Predictions of a model fitted to DFT for possibly hypothetical materials (not simulated directly):

formula & space group & theory & estimated electronic band gap [eV] \\
\hline
InCu5Ga2 & P4/mmm & ML-r2SCAN meta-GGA & 0.00 \\